ML estimates (not calculations)

crystal	space group	system	functional	formation energy [eV]
cubic Hf₃ZrP₈O₂₈	Pa3̄	neutral vacant oxygen site, O-rich chemical potentials	ML-r²SCAN	4.44